Surrogate-model predictions

Q: What does ML-estimated HSE06 give for a single Cu interstitial and a vacancy left by a missing Si atom on neighbouring sites in zinc-blende SiGe (an ordered alloy) (remark: shallow levels aren't counted)?
A: The charge transition level (0/-1) below the conduction band minimum is 0.65 eV.

Q: What does estimated HSE06 give for the Cr interstitial [+2] in wurtzite GaN?
A: The activation energy for migration is 1.51 eV.

Q: What does ML-HSE06 give for the nearest-neighbour configuration of Mo substituting for Al and the Ga_Al substitutional defect in θ-Al2O3?
A: The pair binding energy (Ga_Al(0) + Mo_Al(+2) → Ga_Al–Mo_Al(+2)) is -0.07 eV.

Q: What does estimated HSE06 give for substitutional Mg on the In site next to interstitial Fe in bixbyite In2O3 (remark: shallow levels aren't counted)?
A: The +1/0 level relative to the VBM is 2.44 eV.

Task: estimate the ML-estimated r²SCAN result for migration of the vanadium interstitial in SiC [P6_3mc, hexagonal] (4H, charge state +2).
Answer: migration barrier 3.14 eV

Q: What does ML-predicted HSE06 give for a complex of a S_O substitution and Y in place of one Hf atom in baddeleyite-type HfO2?
A: The complex binding energy with E_F at mid-gap is 0.21 eV.

Task: estimate the surrogate HSE06 result for a nearest-neighbor pair of substitutional Si on the S sublattice and Ag in place of one Mo atom in 2H-MoS2 [P63/mmc].
Answer: binding energy of the neutral pair 1.45 eV

Task: estimate the ML-predicted HSE06 result for one P atom in place of a host N atom immediately neighbouring a single O atom replacing N in beta-Si3N4 [P63/m].
Answer: binding energy (positive if they attract) (O_N(-3) + P_N(0) → O_N–P_N(-3)) 0.87 eV

Task: estimate the ML-estimated HSE06 result for a K atom at an interstitial site paired with an extra, interstitial Li atom in α-quartz SiO2 [P3221] (remark: shallow levels aren't counted).
Answer: ε(+2/0) referenced to the valence band edge 5.03 eV

Q: What does ML-HSE06 give for Cr on interstitial sites with charge +1 in zinc-blende ZnSe?
A: The migration energy is 0.5 eV.

Q: What does ML-estimated HSE06 give for a single Mn interstitial in the first coordination shell of B substituting for Ge in rutile GeO2?
A: The binding energy (attraction positive) for B_Ge(-1) + Mn_i(+2) → B_Ge–Mn_i(+1) is 2.07 eV.

Task: estimate the surrogate HSE06 result for the first-neighbour pair formed by Na on the Ga sublattice and a single Sn atom replacing Ga in β-Ga2O3 (remark: shallow levels aren't counted).
Answer: +2/+1 level relative to the VBM 0.38 eV